formula	space group	theory	E_vac − EF [eV]
Ca2BiMnO6(011)	P21/c	ML-GGA-PBEsol	3.97